ML-r2SCAN meta-GGA gives YAgTeS (P21) a widest phonon gap of 18 cm-1. ML-r2SCAN meta-GGA gives Sc5Pt2O12 (C2/m) a widest phonon gap of 5 cm-1. ML-r2SCAN meta-GGA predicts that low-temperature Ru2Ge3 has a widest phonon gap of 1 cm-1. ML-r2SCAN meta-GGA gives Ca2La2O5 (P1) a widest phonon gap of 9 cm-1. ML-r2SCAN meta-GGA gives Pt5Pd15Th3Sr (P4mm) a widest phonon gap of 1 cm-1. ML-r2SCAN meta-GGA gives MgRaBaSi2O7 (P21) a widest phonon gap of 141 cm-1. ML-r2SCAN meta-GGA predicts that BeCs2F4 (Pnma) has a widest phonon gap of 244 cm-1. ML-r2SCAN meta-GGA predicts that Pd2U4O (Fd-3m) has a widest phonon gap of 147 cm-1. ML-r2SCAN+rVV10 gives Cd14Zn7Mg3Te24 (F-43m) a widest phonon gap of 61 cm-1. ML-r2SCAN+rVV10 predicts that AgLaBaSe3 (Cmcm) has a widest phonon gap of 1 cm-1. ML-r2SCAN meta-GGA gives LuGe2 (Cmcm) a widest phonon gap of 6 cm-1. ML-r2SCAN meta-GGA gives IrZn2S4 (P4122) a widest phonon gap of 22 cm-1. ML-r2SCAN+rVV10 gives PtMo2NO7F5 (P212121) a widest phonon gap of 336 cm-1. ML-r2SCAN meta-GGA predicts that RuGa2Ca6O12 (C2/m) has a widest phonon gap of 18 cm-1. ML-r2SCAN meta-GGA predicts that AuGeNbO5 (P-3) has a widest phonon gap of 81 cm-1. ML-r2SCAN+rVV10 gives SiClF3 (P3m1) a widest phonon gap of 224 cm-1. ML-r2SCAN meta-GGA gives Ge2ON2 (Cmc21) a widest phonon gap of 177 cm-1. ML-r2SCAN meta-GGA gives Sc6UC6 (P1) a widest phonon gap of 24 cm-1. ML-r2SCAN+U predicts that UKRbF6 (P-1) has a widest phonon gap of 32 cm-1. ML-r2SCAN meta-GGA gives ZnCdCa2As2S (R3m) a widest phonon gap of 0 cm-1. ML-r2SCAN meta-GGA gives AlBa3N3 (P21/c) a widest phonon gap of 25 cm-1. ML-r2SCAN meta-GGA gives Zn8Sr4As3H3O21 (P21/m) a widest phonon gap of 2430 cm-1. ML-r2SCAN meta-GGA gives TaGa2Ir6O12 (C2/m) a widest phonon gap of 52 cm-1. ML-r2SCAN+U predicts that PuLaBa2O6 (P21/c) has a widest phonon gap of 72 cm-1.